Estimates for ideal, clean interfaces

crystal, method, remark, ideal work of separation (W_sep) [J/m2]
P-3m1 Co2AlSi2(0001) on Fm-3m Na2S(111), ML-predicted r2SCAN+rVV10, this method failed a lab check: work of separation, 0.4
Pm-3m ScPt3(100) on R-3 BiI3(0001), ML-predicted r2SCAN+rVV10, this method failed a lab check: work of separation, 0.9
Pt (111)/cubic GeTe (110), ML-predicted r2SCAN+rVV10, this method failed a lab check: work of separation, 2.2
P63/mmc Dy(0001) on I4/mcm TiSb2(112), ML-predicted r2SCAN+rVV10, -, 2.6